Estimates for ideal, clean interfaces

hexagonal K₃As(0001) with a L12 TmIn₃(111) overlayer by estimated r2SCAN+rVV10 (remark: this method failed a lab check: work of separation) → ideal work of separation (W_sep) 0.6 J/m^2
CsCl-type ErMg(100) with an AlB2-type YbSi₂(112̄0) overlayer by estimated r2SCAN+rVV10 → ideal work of separation (W_sep) 2.5 J/m^2